Machine-learning estimates, not calculations

crystal & space group & case & functional & result \\
\hline
4H-SiC & - & vacancy-mediated Sr_C (V_C partner) carrying total charge +2 & surrogate r2SCAN & migration barrier 4.97 eV \\
ZnO & P63mc & vacancy-mediated C diffusion, wurtzite, on O's site, paired with a vacancy of O, charge +2 & estimated HSE06 & migration energy 1.75 eV \\
monoclinic hafnium oxide & - & vanadium hopping between interstitial positions, net charge +5 & estimated HSE06 & migration barrier 2.17 eV \\
bulk 2H-WS2 & - & Be on interstitial sites in charge state 0 & ML-estimated HSE06 & energy barrier for diffusion (excluding formation) 0.84 eV \\